# ML estimates for known or invented materials (not calculations)

ML-r²SCAN+rVV10 with HSE06 band edges run on F-43m YPtSb(110) on F-43m CdS(110) finished: valence band step from CdS to YPtSb = 2.2 eV